Approximate values from a learned model (not simulated directly)

ML-r2SCAN predicts that Mg3Pd4Bi2 (C2/m, no. 12) has an absorption of a small sphere in water (400 to 700 nm) of 18.1 μm²/μm³. ML-r2SCAN gives Pd2Pt6Au (P42/mnm, no. 136) a sunlight absorbed by an opaque piece of 21.9 %. ML-r2SCAN predicts that RbHS2O7 (P-1, no. 2) has an elastic constant (C44) of 6.9 GPa. ML-r2SCAN predicts that LiCaScS3 (P-4, no. 81) has a cohesive energy of 4.87 eV/atom. ML-r2SCAN+U predicts that BaCo2O4 (P21/m, no. 11) has a gap slope with pressure of 5 meV/GPa. ML-r2SCAN predicts that Ti4Ru2O (Fd-3m, no. 227) has a magnetisation of 0.045 T. ML-r2SCAN+rVV10 gives tetragonal MoO2(101) grown on Cd(0001) a shortest distance across of 2.38 Å. ML-r2SCAN gives ScPtP (P-6m2, no. 187) a mean sound speed of 2.72 km/s. ML-r2SCAN gives Nb3Rh3Ir2 (Immm) an interband ε2 (1.5 eV) of 39.8. ML-r2SCAN predicts that Cd2GeSiP4 (I-4, no. 82) has a vibrational free energy (200 K) of 26.2 meV/atom. ML-r2SCAN gives ZrCd3 (Fm-3m, no. 225) a longitudinal sound speed of 3.84 km/s. ML-r2SCAN gives Ag23Sr6 (Fm-3m, no. 225) a lowest plasmon of 6.7 eV. ML-r2SCAN gives Mn4Cu11 (Aem2) a universal anisotropy index of 0.94. ML-r2SCAN gives Y4Ir2Ag (R-3m, no. 166) a reflectance (633 nm) of 50.2 %. ML-r2SCAN predicts that Ba3Zn2In (Cmmm, no. 65) has a lowest plasma frequency of 3.46 eV. ML-r2SCAN gives Hf2ZrSn (P4/mmm) a reflectance (450 nm) of 48.4 %.